| Compound | Symmetry | Case | Method | Remark | Result |
|---|---|---|---|---|---|
| film of CuAu(101) on rock salt-type KCl(001) | - | - | ML-r2SCAN+rVV10 with HSE06 band edges | - | electron injection barrier 3.1 eV |
| TiTe on AlGaN2(000-1) | - | - | ML-r2SCAN with HSE06 band edges | this method failed a lab check | electron injection barrier 1.3 eV |
| Ta(110)/SnS monolayer junction | - | - | ML-r2SCAN+rVV10 | - | work of adhesion W_adh for rigid separation 4.6 J/m2 |
| Y12Al2Zn5Ga37Ir3 | C2/m | - | ML-DFT (r2SCAN) | - | elastic shear modulus 55 GPa |
| Co1 F5 Fe1 | C2/c, monoclinic | (110) surface, from the bulk band edges | ML-hybrid DFT (HSE06) | - | ionization potential 8.8 eV |
| ordered ZnSe0.2S0.8 | I-4m2, tetragonal | Co on the Zn site | ML-hybrid DFT (HSE06) | further charges may be stable | (0/+) defect level above the top of the valence band 0.0 eV |
| Gd5 O12 Y3 | C2, monoclinic | - | ML-DFT (r2SCAN) | without LO-TO splitting | highest phonon wavenumber at q = 0 (without LO–TO splitting) 564 cm-1 |
| C3 O9 Rb3 Y1 | Ama2, orthorhombic | - | ML-DFT (r2SCAN) | - | ε(0) 7 |
| NiO | F-43m | Cu on Ni's site, in the growth that favours it most | ML-r2SCAN with HSE06 band edges | further charges may be stable | formation energy with the Fermi level at midgap 0.4 eV |
| NiSi2(111)/BiOCl monolayer junction | - | - | ML-r2SCAN+rVV10 | - | work of adhesion W_adh for rigid separation 0.3 J/m2 |
| Bi2 Dy1 O7 P1 | P1, triclinic | (011) surface, from the bulk band edges | ML-hybrid DFT (HSE06) | 4f levels left out | ionization potential 6.7 eV |
| Cd1 Fe4 Mn1 O8 | P21/m, monoclinic | - | ML-r2SCAN+U | without LO-TO splitting | highest phonon wavenumber at q = 0 (without LO–TO splitting) 687 cm-1 |
| C | P63/mmc, hexagonal | single manganese impurity atom | ML-r2SCAN+rVV10 | - | solution energy referenced to the solute's elemental chemical potential 5.0 eV |
| TaN(10-10) [P-6m2]/tetragonal SnO2(110) | - | - | ML-r2SCAN+rVV10 | this method failed a lab check | ideal work of separation (W_sep) 1.1 J/m2 |
| amorphous Si55P38Mg7 oxide | - | - | ML-r2SCAN+rVV10 | a learned potential made the glass | Young's modulus 59 GPa |
| ZnxCd1−xSe (x = 0.6875)/InxGa1−xSb (x = 0.4375) heterostructure, strained to GaSb (001) | - | - | ML-HSE06+SOC | this method failed a lab check | Ec(In0.4375Ga0.5625Sb) - Ec(Zn0.6875Cd0.3125Se) 0.3 eV |
| P6/mmm AlB2(10-11) on P63mc ZnO(10-10) | - | - | ML-r2SCAN+rVV10 with HSE06 band edges | this method failed a lab check | electron injection barrier -0.1 eV |
| amorphous Al–Sr–Si–O–N (25.8 at.% Al, 16 at.% Sr, 5.2 at.% Si, 29.2 at.% O and 23.9 at.% N) | - | - | ML-DFT (r2SCAN) | a learned potential made the glass | zero-frequency dielectric constant 11 |
| Ca1 Ga1 Se2 Te1 Y1 | Cmcm, orthorhombic | Li on the Ca site, Δμ at the growth limit of lowest defect ΔHf | ML-r2SCAN+rVV10 with HSE06 band edges | further charges may be stable | formation energy with the Fermi level at midgap 0.2 eV |
| Ag9 Cr2 Mg12 S11 Se6 | I4/mmm, tetragonal | - | ML-DFT (r2SCAN) | - | elastic shear modulus 33 GPa |
| Re(10-10)/Bi2Te3 monolayer junction | - | - | ML-r2SCAN+rVV10 | - | work of adhesion W_adh for rigid separation 3.3 J/m2 |
| Bi1 Na4 Pt7 S12 | I-43m, cubic | - | ML-HSE06+D3 | without LO-TO splitting | highest phonon wavenumber at q = 0 (without LO–TO splitting) 392 cm-1 |
| amorphous HfO2 with a crystalline Re overlayer, with 4.5 interfacial O atoms per nm² | - | - | ML-DFT (r2SCAN) | a learned potential made the glass | work of adhesion Wad for rigid separation 2.0 J/m2 |
| YCu2 on Ge(001) | - | - | ML-DFT (r2SCAN) | - | γ_int -0.8 J/m2 |
| Hf4 Pt3 Si1 | Pmm2, orthorhombic | - | ML-DFT (r2SCAN) | - | elastic shear modulus 55 GPa |
| F6 Hf1 K1 Li1 | P-31c, trigonal | - | ML-DFT (r2SCAN) | - | E_f -3.7 eV/atom |
| cubic PdCu3(110)/cubic RuAl(110) | - | - | ML-r2SCAN+rVV10 | this method failed a lab check | ideal work of separation (W_sep) 3.8 J/m2 |
| Ag1 Na1 S3 Zr1 | P21/m, monoclinic | (001) surface | ML-DFT (r2SCAN) | - | surface energy 0.4 J/m2 |
| MgSe1−xTex (x = 0.5)/AlSb heterostructure, strained to Zn0.5625Mg0.4375Te (001) | - | - | ML-HSE06+SOC | this method failed a lab check | Ec(AlSb) - Ec(MgSe0.5Te0.5) 0.1 eV |
| monoclinic InNbO4(110)/orthorhombic AlGaN2(110) [wurtzite (10-10)], fit 2 | - | - | ML-r2SCAN+rVV10 | this method failed a lab check | ideal work of separation (W_sep) 2.4 J/m2 |
| Ac1 Fe1 Ir1 O6 | P312, trigonal | - | ML-r2SCAN+U | - | effective mass (holes) 5 m₀ |
| tetragonal AlInP2(100) [zincblende (110)]/trigonal HfSe2(0001) | - | - | ML-r2SCAN+rVV10 | this method failed a lab check | ideal work of separation (W_sep) 0.2 J/m2 |